Estimates, from a fitted model

Columns: ML-estimated highest Raman-active frequency [cm^-1]; ML-estimated hardness [HV]; ML-estimated shear modulus [GPa]
Sr2ZnSO6 is 1100 583 44.4
TaAsO is 550 1000 81
Ga2Nd3P2Sb3 is 290 470 37.8
VSiAs is 430 727 101
Ag4Se23 is 260 80 9.8
Sr4Sm4Zn3PtO15 is 660 762 59
Sr3(AsO4)2 is 880 400 41.0
NiCrS4 is 460 628 55
TmVBi is 220 280 37.6
Rb2LiSc0.99Pt0.01F6 is 510 230 25.8
Ni2C is 740 732 72
AgCl0.7F0.3 is 200 21 7.9
AsHO is 2100 160 8.8
Hf3NiO is 440 900 80
CrSiSe3 is 560 310 22.3
Ba2CaZr3WO12 is 860 800 68